These calculated values have been blurred a little, so none is exact

formula & symmetry & case & theory & remark & result \\
\hline
AlN & P63mc & Ge migration by the interstitial mechanism, wurtzite, charge +4 & approximate r2SCAN & In r2SCAN a form with the displaced host atom further from the guest, or the host further rearranged, lies up to 0.5 eV below the lowest compact form & migration barrier (within the (0 0 1) plane) 2.61 eV \\
BeO (beryllia) & P6$_3$mc, #186 & interstitial Cr diffusion, wurtzite, 3+ charge state, unpaired electrons: 3 & approximate HSE06 & - & migration barrier (within the (0 0 1) plane) 2.64 eV \\
InP & F-43m & Fe migration by the interstitial mechanism, zinc-blende, charge +2, unpaired electrons: 4 & approximate r2SCAN & - & migration barrier (in all three dimensions) 1.48 eV \\
GaAs (gallium(III) arsenide) & F-43m, #216 & interstitial S diffusion, zinc-blende, neutral charge state & approximate HSE06 & - & migration barrier (in all three dimensions) 1.35 eV \\
Ag (elemental silver) & Fm-3m, #225 & interstitial N diffusion, fcc & approximate r2SCAN & - & migration barrier (in all three dimensions) 0.13 eV \\
SiC (silicon carbide) & P6$_3$mc, #186 & C-vacancy-assisted migration of C-site N, 4H, 1- charge state & approximate HSE06 & - & migration barrier (within the (0 0 1) plane) 3.91 eV \\
AlAs (aluminum arsenide) & F-43m, #216 & interstitial Co diffusion, zinc-blende, 1+ charge state, unpaired electrons: 2 & approximate r2SCAN & - & migration barrier (in all three dimensions) 0.59 eV \\
Ge (germanium) & Fd-3m, #227 & Ge-vacancy-assisted migration of Ge-site B, diamond-cubic, 2- charge state, unpaired electrons: 1 & approximate r2SCAN & The search reached its limit of time before it had tried every likely hop, so a lower path is likelier than usual; At the lowest form or the saddle a carrier is only weakly bound, and spreads over much of the supercell & migration barrier (in all three dimensions) 2.35 eV \\
TiO$_2$ (titania) & P4$_2$/mnm, #136 & interstitial Ar diffusion, rutile, neutral charge state & approximate r2SCAN & In r2SCAN a form with the displaced host atom further from the guest, or the host further rearranged, lies up to 0.3 eV below the lowest compact form & migration barrier (along [0 0 1]) 1.12 eV \\
Ga2O3 & C2/m & Ca migration by the interstitial mechanism, β-phase, charge +2 & approximate r2SCAN & - & migration barrier (along [0 1 0]) 0.32 eV \\
ZnO (zinc(II) oxide) & P6$_3$mc, #186 & Zn-vacancy-assisted migration of Zn-site Cu, wurtzite, 2- charge state, unpaired electrons: 1 & approximate r2SCAN & - & migration barrier (within the (0 0 1) plane) 1.17 eV \\
GeO2 & P42/mnm & Zr migration by the vacancy mechanism, rutile, on Ge's site, paired with a vacancy of Ge, charge -4 & approximate r2SCAN & - & migration barrier (along [1 1 0]) 2.8 eV \\
Rh (rhodium metal) & Fm-3m, #225 & Rh-vacancy-assisted migration of Rh-site Zn, fcc & approximate r2SCAN & - & migration barrier (in all three dimensions) 1.88 eV \\
GaP (gallium(III) phosphide) & F-43m, #216 & interstitial F diffusion, zinc-blende, 1- charge state & approximate HSE06 & - & migration barrier (in all three dimensions) 1.28 eV \\
Sc$_2$O$_3$ (scandia) & Ia-3, #206 & interstitial Mg diffusion, bixbyite, 2+ charge state & approximate r2SCAN & 1 of the search's elastic bands or relaxations gave no result, which could hide a lower path & migration barrier (in all three dimensions) 1.6 eV \\
ZrSiO$_4$ (zirconium orthosilicate) & I4$_1$/amd, #141 & O-vacancy-assisted migration of O-site N, zircon-type, 1- charge state & approximate r2SCAN & At the highest saddle the closed shell isn't the lowest electronic state & migration barrier (in all three dimensions) 4.56 eV \\